Approximate values: calculated results with some random noise added.

The approximate r2SCAN functional places the activation energy of diffusion for Sn migration by the vacancy mechanism in Nb (Im-3m, bcc, on Nb's site, paired with a vacancy of Nb) at 2.55 eV.
In approximate r2SCAN, the activation energy of diffusion associated with V_Cu-mediated Zr_Cu diffusion in Cu (Fm-3m, fcc) is 2.0 eV.
Checked the approximate r2SCAN activation energy of diffusion for Ge migration by the vacancy mechanism in Au (Fm-3m, fcc, on Au's site, paired with a vacancy of Au) and got about 0.48 eV.
In the approximate r2SCAN description of V_Ir-mediated Sn_Ir diffusion in Ir (Fm-3m, fcc), the activation energy of diffusion is about 4.18 eV.
According to approximate r2SCAN, the activation energy of diffusion for vacancy-mediated vanadium diffusion on the Ir sublattice in Ir (Fm-3m, fcc) equals 3.83 eV.
The predicted activation energy of diffusion for V_Ir-mediated Co_Ir diffusion in Ir (Fm-3m, fcc), using approximate r2SCAN, is about 3.6 eV.
The activation energy of diffusion for V_Ag-mediated Mg_Ag diffusion in Ag (Fm-3m, fcc), according to approximate r2SCAN, is about 1.4 eV.
Approximate r2SCAN | V_Pt-mediated Mg_Pt diffusion in Pt (Fm-3m, fcc) | activation energy of diffusion | 2.14 eV
According to approximate r2SCAN, the activation energy of diffusion for V_Rh-mediated In_Rh diffusion in Rh (Fm-3m, fcc) equals about 3.50 eV.
Method: approximate r2SCAN; property: activation energy of diffusion; structure: V_Al-mediated Mn_Al diffusion in Al (Fm-3m, fcc); value: about 2.2 eV.
The approximate r2SCAN result for the activation energy of diffusion of V_Rh-mediated Sn_Rh diffusion in Rh (Fm-3m, fcc) is 4.2 eV.
